GaY$_4$V$_3$Sr$_2$ in P$\bar{3}$m1 | ML-DFT (r2SCAN) | mean interband ε2 from 800 to 2500 nm 29
S$_6$H$_7$Cl$_2$Se in P$\bar{1}$ | ML-r²SCAN+rVV10 | estimated gap slope with log volume 1.0 eV
Ru$_2$SrBaGe$_2$ in I4/mmm | ML-DFT (r2SCAN) | Young's modulus 63 GPa
C$_3$H$_8$Al$_4$O$_2$ in Cmcm | ML-r²SCAN+rVV10 shifted to the HSE06 gap | estimated onset above band gap 0.38 eV
orthorhombic Cu$_3$Al(100)/hexagonal Sm(0001) | ML-r²SCAN+rVV10 | shortest distance across 2.7 Å
FeCr$_7$ in Im$\bar{3}$m | ML-DFT (r2SCAN) | magnetisation 0.06 T
disodium disulfate (Na$_2$S$_2$O$_7$) in P$\bar{1}$ | ML-r²SCAN shifted to the HSE06 gap | direct absorption at 589 nm 0 per μm
Ag$_4$Mg$_3$Y$_2$ in P$\bar{3}$m1 | ML-DFT (r2SCAN) | interband ε2 (1.5 eV) 14